Surrogate-model predictions for possibly hypothetical materials (not calculations):

[ML-HSE06] monoclinic Ba₂LaO₆Ta [No. 14], chlorine on the oxygen site (remark: further charges may be stable): transition level above valence band (+1/0) = 4.91 eV
[ML-r2SCAN+rVV10 with HSE06 band edges] tetragonal CdHg₃S₄ [No. 121], iodine on the sulfur site (remark: further charges may be stable): transition level above valence band (+1/0) = 0.80 eV
[ML-DD-RSH-CAM] monoclinic B₄Ba₂NbO₁₆SmSr₄ [No. 14], vacant oxygen site (remark: further charges may be stable; 4f levels left out): transition level above valence band (+1/0) = 5.29 eV
[ML-HSE06] monoclinic AlLaO₆ScY [No. 4], vacant oxygen site (remark: further charges may be stable): transition level above valence band (+1/0) = 4.14 eV
[ML-DD-RSH-CAM] orthorhombic FO₅SeSrV [No. 61], hydrogen on the oxygen site (remark: further charges may be stable): transition level above valence band (+1/0) = 3.14 eV
[ML-HSE06] triclinic K₅Li₃Mo₄O₁₆ [No. 1], chromium on the lithium site (remark: further charges may be stable): transition level above valence band (+1/0) = 4.54 eV
[ML-r2SCAN with HSE06 band edges] monoclinic AlO₄Ta [No. 15], tantalum self-interstitial (remark: further charges may be stable): transition level above valence band (+1/0) = 4.52 eV
[ML-HSE06] monoclinic Ca₄O₉Ta₂ [No. 14], lithium on the calcium site (remark: further charges may be stable): transition level above valence band (+1/0) = 0.86 eV
[ML-HSE06] orthorhombic O₉Se₂TlV [No. 19], boron on the oxygen site (remark: further charges may be stable): transition level above valence band (+1/0) = 2.09 eV
[ML-r2SCAN with HSE06 band edges] cubic AlN [No. 225], germanium on the nitrogen site (remark: further charges may be stable): transition level above valence band (+1/0) = 2.14 eV
[ML-r2SCAN with HSE06 band edges] orthorhombic BFN₂Sr₂ [No. 62], oxygen on the nitrogen site (remark: further charges may be stable): transition level above valence band (+1/0) = 3.16 eV
[ML-HSE06] monoclinic Ca₃HfN₆Zr₂ [No. 12], nickel on the calcium site (remark: further charges may be stable): transition level above valence band (+1/0) = 0.07 eV
[ML-r2SCAN+rVV10 with HSE06 band edges] rhombohedral AsLaMgSe [No. 160], vacant arsenic site (remark: further charges may be stable): transition level above valence band (+1/0) = 1.59 eV
[ML-r2SCAN with HSE06 band edges] tetragonal GeO₂ [No. 136], hydrogen in an interstitial position (remark: further charges may be stable): transition level above valence band (+1/0) = 3.71 eV
[ML-HSE06] AlPSe4 [P-42c], Br on Se's site (remark: further charges may be stable): transition level above valence band (+1/0) = 0.88 eV
[ML-DD-RSH-CAM] monoclinic CuC₆N₄H₆ [No. 14], antisite carbon on the hydrogen sublattice (remark: further charges may be stable): transition level above valence band (+1/0) = 2.24 eV